ML estimates for materials that may not exist.

We ran ML-r²SCAN on Lu2 O5 Ru1 (P4_2/m) (absolute temperature 300 K) and found that its τ_median of heat-conducting phonons is 16.5 ps.

When Ba2 Cu1 O5 Te1 (Cmc2_1) is calculated with ML-r²SCAN+rVV10, the m_h* (∥ c) is 2.87 m_e.

When Al1 La6 S2 Sn3 (C2/m) is calculated with ML-r²SCAN+rVV10, the ⟨ε_2^inter⟩ (800–2500 nm) is 20.2.

When C_O in B2 Bi1 O6 Sc1 (R-3) is calculated with ML-r²SCAN with HSE06 band edges (remark: further charges may be stable), the transition level ε(−1/0) measured down from the CBM is 2.87 eV.